Surrogate-model predictions for possibly hypothetical materials.

Calculations on C₈H₅MnO₃ in P2₁/c with ML-DFT (r2SCAN) yield a shear modulus G of 6.9 GPa.

With ML-r2SCAN+rVV10, we obtain for monolayer WSi2N4 on RuO2(110) an energy per unit area to separate the interface into unrelaxed slabs of 0.41 J/m2.

With ML-DFT (r2SCAN), we obtain for L12 Ir₃V an orientation-averaged linear expansion coefficient α(300 K) of 7.0 10⁻⁶/K.

Calculations on the Gd₃B₂Sb₃H₈O₁₉(210) surface in P2₁ (from the bulk band edges) with ML-hybrid DFT (HSE06) yield an ionisation energy of 7.78 eV.